Machine-learning estimates, not calculations

1. Zr₂N₂S(0001) covered by HfGe₂(001): surrogate r²SCAN+rVV10 (remark: this method failed a lab check: work of separation) work of separation 1.6 J/m²
2. Fm-3m HfN(100) on P63/mmc ScAl3C3(10-10): surrogate r²SCAN+rVV10 (remark: this method failed a lab check: work of separation) work of separation 1.9 J/m²
3. trigonal Si₃N₄(101̄0) covered by LuNiSb(110): surrogate r²SCAN+rVV10 work of separation 2.2 J/m²
4. tetragonal BaTiO₃(110) covered by YbSi₂(101̄1): surrogate r²SCAN+rVV10 (remark: this method failed a lab check: work of separation) work of separation 1.5 J/m²
5. Xe(110) covered by Cu₂HgSiTe₄(103): surrogate r²SCAN+rVV10 work of separation 0.2 J/m²
6. Im-3m Cs(100) on P6/mmm NdGa2(10-12): surrogate r²SCAN+rVV10 work of separation 0.9 J/m²
7. InTaO₄(110) covered by LiZn(110): surrogate r²SCAN+rVV10 (remark: this method failed a lab check: work of separation) work of separation 2.1 J/m²
8. YPt₂(110) covered by Gd₂BiO₂(001): surrogate r²SCAN+rVV10 work of separation 2.9 J/m²
9. SeO₂(100) covered by HfGe₂(010): surrogate r²SCAN+rVV10 (remark: this method failed a lab check: work of separation) work of separation 1.6 J/m²
10. TaB(010) covered by RuO₂(110): surrogate r²SCAN+rVV10 work of separation 5.3 J/m²
11. In₂O₃(110) covered by Cu(110): surrogate r²SCAN+rVV10 (remark: this method failed a lab check: work of separation) work of separation 2.1 J/m²
12. Pm-3m Cu3Au(111) on Fm-3m LuS(100): surrogate r²SCAN+rVV10 work of separation 2 J/m²